crystal	space group	method	predicted bandgap energy [eV]
Zn5Cd3Se2S6	I-4m2, #119	ML-G0W0 with spin-orbit coupling	2.7
RuCaO6	R-3, #148	ML-HSE06	1.3
Cs10AgPb6F26	P3	ML-HSE06	1.4
InAl3P4	P-43m, #215	ML-HSE06	2.4
AgBiRuO4	P1, #1	ML-HSE06	1.2
NaLi3F4	Pm-3m, #221	ML-G0W0 with spin-orbit coupling	11.3
Pd5Te4	C2	ML-HSE06	0.0
CsRb2Ge3Au3S12	P42/mnm	ML-GW (G₀W₀@HSE06)	3.6